Surrogate-model predictions

compound & theory & remark & work of separation W$_{sep}$ [J/m2] \\
\hline
Ag (110)/Co$_{2}$MnSi (110) & ML-predicted r2SCAN+rVV10 & - & 2.6 \\
rhombohedral LaAlO$_{3}$ (01$\bar{1}$2)/BaMoO$_{4}$ (001) & ML-predicted r2SCAN+rVV10 & - & 0.97 \\
ZrN (100)/Ti$_{6}$Ge$_{5}$ (110) & ML-predicted r2SCAN+rVV10 & - & 2.2 \\
Mo$_{2}$N (101)/YMg (100) & ML-predicted r2SCAN+rVV10 & - & 3.4 \\
La (001)–Si-ended Ti$_{3}$SiC$_{2}$ (0001) (312 MAX type) interface & ML-predicted r2SCAN+rVV10 & this method has passed no lab check, and failed one on pairs that react & 3.13 \\
Sb$_{2}$Te (0001)/Ta$_{2}$Ni (110) & ML-predicted r2SCAN+rVV10 & - & 2.88 \\
Zr (0001)–KBr (110) (rock salt type) interface & ML-predicted r2SCAN+rVV10 & this method failed a lab check: a work of adhesion's change between two substrates & 0.73 \\
P6222 NbSi2(10-10) on P6/mmm NbAu2(10-11) & ML-predicted r2SCAN+rVV10 & - & 3.21 \\
BaHfN$_{2}$ (001)/CsF (110) & ML-predicted r2SCAN+rVV10 & - & 0.6 \\
gadolinium aluminate (001) on a lanthanum chromite (001) substrate & ML-predicted r2SCAN+rVV10 & - & 3.45 \\
MgTa$_{2}$O$_{6}$ (100)/Ca$_{4}$Bi$_{2}$O (001) & ML-predicted r2SCAN+rVV10 & - & 0.95 \\
LaCuO$_{3}$ (01$\bar{1}$2)/Mo$_{2}$GaC (0001) & ML-predicted r2SCAN+rVV10 & - & 5.88 \\